ML estimates for possibly hypothetical materials:

Task: estimate the ML model of a dielectric-dependent hybrid + spin-orbit coupling result for the junction between Na0.5Ag0.5TaO3 and K0.5Na0.5NbO3 (substrate: LSAT(001)) (remark: this method failed a lab check).
Answer: conduction-band edge of the second layer above that of the first layer -0.83 eV

Task: estimate the ML model of a dielectric-dependent hybrid + spin-orbit coupling result for the junction between Ba0.5Ca0.5Hf0.25Sn0.75O3 and KTaO3 (substrate: NdScO3(001)) (remark: this method failed a lab check).
Answer: conduction-band edge of the second layer above that of the first layer -1.02 eV